Machine-learning estimates, not calculations

| crystal | functional | remark | W_sep [J/m^2] |
|---|---|---|---|
| Mg(0001) on Sr-ended SrSnO3(010) (orthorhombic perovskite structure) | ML-predicted r²SCAN+rVV10 | this method failed a lab check: a work of adhesion's change between two substrates | 0.81 |
| Pm-3m HoMg (100) deposited on P63/mmc Ti3SiC2 (0001) | ML-predicted r²SCAN+rVV10 | - | 3.54 |
| P-421c Pd4Se(110) on P63/mmc Hf(0001) | ML-predicted r²SCAN+rVV10 | - | 5.19 |
| Cmcm ScSi (001) deposited on C2/m Sc2Si2O7 (110) | ML-predicted r²SCAN+rVV10 | this method failed a lab check: work of separation | 1.01 |
| P6/mmm YCo5(10-10) on Cmc21 Ge2ON2(100) | ML-predicted r²SCAN+rVV10 | this method failed a lab check: work of separation | 3.47 |
| P63/mmc Nb2AlC (0001) deposited on P-3m1 BaMg2Sb2 (0001) | ML-predicted r²SCAN+rVV10 | this method failed a lab check: work of separation | 2.22 |
| I-42m V3S (110) deposited on Pm-3m BaNbO3 (110) | ML-predicted r²SCAN+rVV10 | - | 1.69 |
| Fm-3m VH2(110) on P63/mmc Ti2AlN(0001) | ML-predicted r²SCAN+rVV10 | - | 3.92 |
| Im-3m Nb (110) deposited on Fm-3m Co (110) | ML-predicted r²SCAN+rVV10 | - | 4.53 |
| P6/mmm YGa2 (11-20) deposited on Fd-3m Bi2Ir2O7 (111) | ML-predicted r²SCAN+rVV10 | - | 2.83 |
| P6/mmm CoSn (0001) deposited on Im-3m W (111) | ML-predicted r²SCAN+rVV10 | - | 4.85 |
| P6/mmm BaAg5 (10-10) deposited on Cmce KO (111) | ML-predicted r²SCAN+rVV10 | this method failed a lab check: work of separation | 0.44 |
| Pm-3m TbZn (111) deposited on Pmc21 ScAlN2 (100) [wurtzite (11-20)] | ML-predicted r²SCAN+rVV10 | this method failed a lab check: work of separation | 2.07 |
| Pm-3m LaPd3 (110) deposited on P-4m2 AlInAs2 (001) [zincblende (100)] | ML-predicted r²SCAN+rVV10 | this method failed a lab check: work of separation | 2.08 |
| Ccce AuSn4(110) on P-3m1 BaMg2Sb2(10-11) | ML-predicted r²SCAN+rVV10 | this method failed a lab check: work of separation | 0.71 |
| Fm-3m TiN (100) deposited on P63/mmc Ho (10-11) | ML-predicted r²SCAN+rVV10 | - | 2.21 |
| Pm-3m YZn (100) deposited on Fm-3m SrS (100) | ML-predicted r²SCAN+rVV10 | this method failed a lab check: work of separation | 0.79 |
| Pm-3m ScPd3 (111) deposited on P-6m2 GaSe (0001) | ML-predicted r²SCAN+rVV10 | this method failed a lab check: work of separation | 0.99 |
| Pt (001) bonded to corundum-type In2O3 (01−12) | ML-predicted r²SCAN+rVV10 | this method failed a lab check: a work of adhesion's change between two substrates | 2.15 |
| Fm-3m Ag(100) on P63/mmc Co(0001) | ML-predicted r²SCAN+rVV10 | - | 2.66 |
| Pm-3m TbHg(100) on Pnma Ca3SiO(001) | ML-predicted r²SCAN+rVV10 | this method failed a lab check: work of separation | 1.56 |
| Fm-3m KI (100) deposited on Pm-3m Na3OCl (100) | ML-predicted r²SCAN+rVV10 | - | 0.29 |
| P4/mmm NbRu (111) deposited on Pm-3m ThRh3 (100) | ML-predicted r²SCAN+rVV10 | - | 5.47 |
| Fm-3m TaN (100) deposited on Fm-3m Pt (100) | ML-predicted r²SCAN+rVV10 | - | 4.43 |
| I4/mmm MoSi2 (101) deposited on P63mc MgTe (10-10) | ML-predicted r²SCAN+rVV10 | this method failed a lab check: work of separation | 0.81 |
| P6/mmm YSi2(10-10) on Fd-3m Fe3O4(100) | ML-predicted r²SCAN+rVV10 | - | 1.9 |
| P6/mmm YbSi2(10-11) on Fm-3m NaI(110) | ML-predicted r²SCAN+rVV10 | this method failed a lab check: work of separation | 0.39 |
| P63/mmc NiSb (10-11) deposited on Fm-3m SrSe (100) | ML-predicted r²SCAN+rVV10 | this method failed a lab check: work of separation | 0.95 |
| I4/mmm La2BiO2 (101) deposited on F-43m InP (110) | ML-predicted r²SCAN+rVV10 | this method failed a lab check: work of separation | 0.89 |
| Pm-3m ScPt3 (110) deposited on Pm-3m ScAl3 (110) | ML-predicted r²SCAN+rVV10 | - | 5.57 |
| Cmcm BaPd (010) deposited on Pm-3m RuAl (110) | ML-predicted r²SCAN+rVV10 | - | 1.61 |
| P4/mmm MnIr (101) deposited on Fd-3m LaRh2 (110) | ML-predicted r²SCAN+rVV10 | - | 3.54 |